ML estimates for materials that may not exist (not simulated directly):

ML-HSE06 predicts that FeGe3S8F48 [No. 12] has an estimated band-gap energy of 3.45 eV. ML-r2SCAN, with HSE06's ε∞ gives Ac3AlO6 [Cmc21] a static k value of 16.1.